Predictions of a model fitted to DFT for known or invented materials (not calculations)

Calculations on Mo(110) in contact with SnO2-terminated cubic perovskite-structured BaSnO3(001) with ML-r2SCAN+rVV10 with HSE06 band edges yield an electron barrier of -0.6 eV.
Calculations on SmLuO3 [Pnma] with ML-PBE0 (remark: without LO-TO splitting) yield a highest zone-center phonon frequency of 646 cm⁻¹.
Calculations on RbTl2ZnCl5 [I4/mcm] with ML-r2SCAN+rVV10 yield a mean electron effective mass of 0.6 electron masses.
Calculations on the K2RbInBi2 (010) surface [Ibam] with ML-r2SCAN+rVV10 yield an ionization potential of 2.5 eV.
With ML-r2SCAN+rVV10, we obtain for the Ba2Sr3Ca4Sb6 (100) surface [C2/m] (from the bulk band edges) an ionization potential of 3.5 eV.
With ML-r2SCAN meta-GGA, we obtain for the (110) surface of AuBe [Pm-3m] a surface energy of 1.1 J/m².
With ML-r2SCAN with hybrid band edges, we obtain for amorphous Ge2Ga2O7 on GaN (remark: a learned potential made the glass; this method failed a lab check) an electron barrier of 0.8 eV.
With ML-r2SCAN+rVV10, we obtain for Na2BiInBr6 [R3] a mean electron effective mass of 1.4 electron masses.
With an ML model of the study of adsorption in HSE06+D4 (starting from r2SCAN's structures), we obtain for the (101) surface of Tc4Mo5 [I4/mmm] an adsorption energy of N by HSE06+D4 of -2.1 eV.
With ML-r2SCAN meta-GGA, we obtain for ZrO2 with an IrRu overlayer (remark: a learned potential made the glass; this method failed a lab check) an effective work function of 4.6 eV.
Calculations on La6RhP2S3 [C2/m] with ML-r2SCAN+rVV10 yield a bulk modulus of 77 GPa.
Calculations on SiO2 with an AgNi overlayer with ML-r2SCAN meta-GGA (remark: a learned potential made the glass) yield a unrelaxed work of separation of 0.2 J/m².
Calculations on amorphous La68Ta32 oxide with ML-r2SCAN with HSE06's shift (remark: a learned potential made the glass; this method failed a lab check) yield an estimated Tauc gap of 5.1 eV.
With ML-r2SCAN+rVV10, we obtain for the Mg4InPSe4 (010) surface [Pmc21] an ionization potential of 5.8 eV.
Calculations on the Ba3SrCa4H16 (010) surface [Cmcm] (from the bulk band edges) with ML-r2SCAN meta-GGA yield an ionization potential of 4.5 eV.
Calculations on non-crystalline La-Sc-O-N (cation ratio La:Sc = 96:4, N/(N+O) = 0.19) with ML-r2SCAN+rVV10 (remark: a learned potential made the glass) yield a Young's modulus of 72 GPa.
With ML-r2SCAN+rVV10, we obtain for non-crystalline Al–Te–Se (10 at.% Al, 37 at.% Te and 53 at.% Se) (remark: a learned potential made the glass) a density of 4.8 g/cm³.
Calculations on FrCsHfI4F2 [I4/mmm] with ML-r2SCAN+rVV10 yield a mean electron effective mass of 1.5 electron masses.
With ML-r2SCAN meta-GGA, we obtain for La5Si3 on ZnS(001) an interface energy of -1.9 J/m².
With ML-r2SCAN meta-GGA, we obtain for Bi2O2(TeO3) [C2] a static dielectric constant of 29.
Calculations on the HfSi/GaN(000-1) interface with ML-r2SCAN meta-GGA yield an interface energy of 0.5 J/m².
With ML-r2SCAN+rVV10, we obtain for the (20-3) surface of GdPBr6 [C2] an ionization potential of 6.9 eV.
Calculations on Ba2In4Hg3Bi [Cmme] with ML-r2SCAN meta-GGA yield a plasma frequency of 3.7 eV.
With ML-r2SCAN+rVV10 with HSE06 band edges, we obtain for single-layer ZrS3/ZrTe2 (remark: this method failed a lab check) an electron barrier of 0.4 eV.
With ML-r2SCAN with HSE06 band edges, we obtain for interstitial Li in LiCuCO3 [P21/c] (in the growth that favours it most) (remark: further charges may be stable) a formation energy with Fermi level in mid gap of 2.6 eV.
Calculations on La3Zn4Ge2C3 [P4/m] with ML-r2SCAN+rVV10 yield a formation energy of -0.4 eV per atom.
Calculations on an iron-for-scandium substitution in Sc2B3N5 [Imm2] with ML-HSE06 hybrid DFT (remark: further charges may be stable) yield a transition level above valence band (0/-1) of 1.3 eV.
With ML-r2SCAN meta-GGA, we obtain for the Fe3Ti (20-21) surface [P63/mmc] a work function of 4.2 eV.
With ML-r2SCAN+rVV10, we obtain for CaIn4Ge2Te5Se4 [P-3m1] a hole mass of 0.7 m_e.
With ML-r2SCAN meta-GGA, we obtain for Ag3In2V3O12 [Ia-3d] a mean electron effective mass of 1.6 electron masses.
Calculations on amorphous Ta80Nb15Ti5 oxide with ML-r2SCAN+rVV10 (remark: a learned potential made the glass) yield a Young's modulus of 89 GPa.
With ML-r2SCAN with hybrid band edges, we obtain for a Nb0.9Hf0.1O2.45/SiGe3 stack (remark: a learned potential made the glass; this method failed a lab check) an electron barrier of 0.7 eV.